Predictions of a model fitted to DFT for known or invented materials.

Mg4InO5 [I4/m] was studied in ML-r2SCAN meta-GGA, where its shear modulus equals 92 GPa.